Predictions of a model fitted to DFT for real and hypothetical materials

| compound | symmetry | case | theory | remark | result |
|---|---|---|---|---|---|
| KLiCa₃Si₆O₁₆ | P2₁ | - | ML-r2SCAN meta-GGA | - | hole mass 14 m_e |
| Ag(111) coating on BN(0001) (layered boron nitride type) | - | - | ML-r2SCAN+rVV10 with HSE06 band edges | - | electron barrier 3.0 eV |
| Mg₇V₂Si₂O₄ | Fddd | - | ML-r2SCAN meta-GGA | - | bulk modulus 106 GPa |
| TaSn₂ in contact with InGaAs₂(001) | - | - | ML-r2SCAN with HSE06 band edges | this method failed a lab check | electron barrier 0.0 eV |
| BaPd₃Au₉ | C2/m | (010) surface | ML-RPBE | - | adsorption energy of O by RPBE 1.7 eV |
| Al0.3125Ga0.6875P/Zn0.5Mg0.5S on AlP(110) | - | - | ML-HSE06 + SOC | this method failed a lab check | electron barrier from the first layer into the second 0.1 eV |
| Co(0001)/WSSe monolayer (Se side down) junction | - | - | ML-r2SCAN+rVV10 with HSE06 band edges | this method failed a lab check | electron barrier 0.9 eV |
| Sr₄Ag₂Co₃ | P1̄ | - | ML-r2SCAN meta-GGA | - | bulk modulus 35 GPa |
| TaB₂ in contact with Si(001) | - | - | ML-r2SCAN with HSE06 band edges | this method failed a lab check | electron barrier 0.4 eV |
| junction between In₀.₅₆₂₅Ga₀.₄₃₇₅As₀.₈₇₅P₀.₁₂₅ and AlSb on InAs(001) | - | - | ML-HSE06 + SOC | this method failed a lab check | hole barrier from the first layer into the second -0.1 eV |
| Ag(111) coating on β-NaFeO2-type LiGaO₂(100) | - | - | ML-r2SCAN+rVV10 | this method failed a lab check | work of separation 1.3 J/m² |
| SrLaMg₄Si₄ | C2 | (311̄) surface | ML-r2SCAN meta-GGA | - | work function 3.7 eV |
| Ba₁₂YZrIr₃Ru₄ | Fm3̄m | - | ML-DFT (PBEsol) | - | shear modulus 12 GPa |
| ScMg₂Bi₂ | P3̄m1 | (101̄1) surface | ML-r2SCAN meta-GGA | - | surface energy 0.4 J/m² |
| LuAgO₂ | R3̄m | (101̄7) surface, from the bulk band edges | ML-HSE06 hybrid DFT | - | ionization energy 5.4 eV |
| Cu3ScO3 | R-3 | (0001) surface | ML-r2SCAN meta-GGA | - | ionization energy 4.9 eV |